Approximate values from a learned model for possibly hypothetical materials:

formula  space group  system  theory  remark  result
SrZnTe2  P-4m2  Pr on Zn's site  ML-r2SCAN+rVV10 with HSE06 band edges  further charges may be stable; 4f levels left out  transition level above valence band (+1/0) 1.54 eV
Hf-Ti-La-O glass (cation ratio Hf:Ti:La = 61:30:9)  -  -  ML-r2SCAN+rVV10  a learned potential made the glass  formation energy -3.63 eV/atom
ZnRuNb6  #200  -  ML-r2SCAN meta-GGA  -  phonon-limited resistivity at 300 K 47 μΩ cm
SrGe2As2  #105  at a temperature of 300 K  ML-r2SCAN+rVV10  -  isotopically pure lattice thermal conductivity 1.35 W/(m K)